- Ge1 S4 Si2 (No. 164): ML-hybrid DFT (HSE06) predicted lowest direct bandgap 1.96 eV
- Li2 Ru1 Se2 Te1 (No. 36): ML-HSE06+D3 predicted lowest direct bandgap 1.56 eV